Estimates for ideal, clean interfaces

orthorhombic perovskite NaMgF3(001) with a tetragonal MoO2(101) overlayer / estimated r2SCAN+rVV10 (remark: this method failed a lab check: work of separation) / interfacial work of separation: 1.18 J/m2
monoclinic Al2O3(100) with a ZrSi2-type HfGe2(001) overlayer / estimated r2SCAN+rVV10 (remark: this method failed a lab check: work of separation) / interfacial work of separation: 0.53 J/m2
tetragonal Nb3B2(100) with an orthorhombic ZrGe2(021) overlayer / estimated r2SCAN+rVV10 / interfacial work of separation: 3.07 J/m2
tetragonal Ta3B2(111) with a trigonal HfTe2(0001) overlayer / estimated r2SCAN+rVV10 / interfacial work of separation: 1.35 J/m2
P63/mmc Ti3Al(10-10) on P6/mmm ScB2(11-20) / estimated r2SCAN+rVV10 / interfacial work of separation: 3.76 J/m2
Fe(110)/Nb2C(01−12) (anti-CdI2 structure) interface / estimated r2SCAN+rVV10 (remark: this method has passed no lab check, and failed one on pairs that react) / interfacial work of separation: 3.74 J/m2
Pm-3m ScPt(111) on Fm-3m Pd(111) / estimated r2SCAN+rVV10 / interfacial work of separation: 3.76 J/m2
cubic ZrRh3(111) with a monoclinic Pt3Si(11-1) overlayer / estimated r2SCAN+rVV10 / interfacial work of separation: 4.43 J/m2
orthorhombic NiGe(001) with a hexagonal Mg(0001) overlayer / estimated r2SCAN+rVV10 / interfacial work of separation: 1.98 J/m2
Al(001)/WO3(010) (monoclinic tungsten trioxide structure) interface / estimated r2SCAN+rVV10 (remark: this method failed a lab check: a work of adhesion's change between two substrates) / interfacial work of separation: 1.6 J/m2
monoclinic Ni3Sn4(20-1) with a cubic NiAl(110) overlayer / estimated r2SCAN+rVV10 / interfacial work of separation: 2.43 J/m2
Cmce BaSiN2(010) on Pnma K2SO4(001) / estimated r2SCAN+rVV10 / interfacial work of separation: 0.79 J/m2
rock-salt TbN(100) with a cubic Ge(111) overlayer / estimated r2SCAN+rVV10 / interfacial work of separation: 1.33 J/m2
Pmc21 InGaN2(100) [wurtzite (11-20)] on Pmc21 AlGaN2(010) [wurtzite (10-10)] / estimated r2SCAN+rVV10 / interfacial work of separation: 1.55 J/m2
orthorhombic LaGaO3(001) with a L21 Co2FeAl(110) overlayer / estimated r2SCAN+rVV10 (remark: this method failed a lab check: work of separation) / interfacial work of separation: 1.49 J/m2
R-3c AlF3(10-14) on F-43m BeTe(110) / estimated r2SCAN+rVV10 / interfacial work of separation: 0.76 J/m2